Estimates for ideal, clean interfaces

Formula & Theory & Remark & Work of interfacial separation [J m⁻²] \\
\hline
InTe (110) (Fm-3m) on a GaSb (110) (F-43m) substrate & ML-estimated r2SCAN+rVV10 & this method failed a lab check: work of separation & 0.8 \\
YCu5 (0001) (P6/mmm) on an InTe (111) (Fm-3m) substrate & ML-estimated r2SCAN+rVV10 & - & 1.8 \\